Crystal  Space group  Method  E_form [eV per atom]
Ca2Pd3Zn  Pmm2  ML-r2SCAN  -0.67